In place of calculations or measurements, all entries below give a machine-learned model's estimate of what the named method would yield. Some random noise has been added.

In this work, the work of separation (relaxed separated slabs minus the joined interface, per unit area, with the impurity on its preferred side) for a layer of Zn(0001) on a substrate of NbB(111) (CrB structure) with 8.5 atoms of C per square nanometre sandwiched between them (remark: this method has passed no lab check, and failed one on pairs that react) at the surrogate r2SCAN+rVV10 level is about 1.19 J/m2.
At the surrogate r2SCAN level, the work of separation for an interface holding 0.59 ML of Zr between Pd(111) and monoclinic tungsten trioxide-type WO3(010) (remark: not checked against measurements) is 3.0 J/m2.
[surrogate r2SCAN+rVV10] The relaxed interfacial work of separation for Cu3Au(111) deposited over 9.8 atoms of P per square nanometre on SrO(001) (rock salt structure) (remark: this method failed a lab check: a work of adhesion's change between two substrates) is about 0.8 J/m².
At the surrogate r2SCAN+rVV10 level, the interfacial work of separation (both surfaces relaxed, impurity retained by the one that binds it more strongly) for the Ir(001)-on-ruthenium diboride-type RuB2(110) interface carrying 12.5 atoms/nm² of Cl (remark: this method has passed no lab check, and failed one on pairs that react) is 1.6 J/m².
For reference, the surrogate r2SCAN+rVV10 relaxed work of separation for a layer of La(001) on a substrate of GaN(11-20) (wurtzite structure) with S at 1/3 monolayer coverage sandwiched between them (remark: this method failed its lab check) is 2.8 J/m².
The surrogate r2SCAN value of the separation energy per unit area (after relaxation, impurity kept on the side that minimizes the energy) for the interface between TiAl(101) and TaB(111) (CrB structure) containing B at 11.1 atoms per nm² (remark: not checked against measurements) is 3.9 J/m2.
[surrogate r2SCAN] The relaxed adhesion energy (work per area to split the interface, minimized over which surface keeps the impurity) for Ni(001)/In2O3(110) (bixbyite structure) with N at 0.42 monolayer coverage between film and substrate (remark: not checked against measurements) is about 0.9 J/m2.
As for a film of Bi(0001) on Mo2C(111) (ζ-Fe2N structure) with F at a dose of 8.8e14 cm^-2 at the interface (remark: this method has passed no lab check, and failed one on pairs that react), the relaxed work of separation (impurity left on the energetically preferred surface) with surrogate r2SCAN+rVV10 comes out at 0.4 J/m2.
The surrogate r2SCAN+rVV10 value of the relaxed separation work for Ba(110) in contact with VC(110) (rock salt structure) across an interface containing 9.2 atoms/nm² of O (remark: this method has passed no lab check, and failed one on pairs that react) is 2.3 J/m2.
